* CoIr (#2), (001)-oriented surface: ML-RPBE E_ads(H) from RPBE -0.40 eV
* Sr9Cr2As8 (#166), (10-119)-oriented surface: ML-RPBE OH adsorption energy (RPBE) -1.39 eV
* AgMg2GaTe4 (#121), (110)-oriented surface: an ML model of the study of adsorption in HSE06 (starting from r2SCAN's structures) ΔE_S* (HSE06) 0.19 eV
* GaMoTe2 (#12), (001)-oriented surface: ML-RPBE E_ads(N) from RPBE 1.39 eV
* CoPdGe4 (#123), (101)-oriented surface: ML-RPBE OH adsorption energy (RPBE) 0.12 eV
* Mn7Be8Ni (#63), (010)-oriented surface: ML-r2SCAN oxygen adsorption energy calculated with the r²SCAN functional -1.78 eV
* Ta2TiSnBi2O12 (#123), (001)-oriented surface: ML-RPBE E_ads(O) from RPBE 3.33 eV
* Ca2CuP2 (#12), (101)-oriented surface: an ML model of the study of adsorption in HSE06 (starting from r2SCAN's structures) E_ads of OH (HSE06) -1.01 eV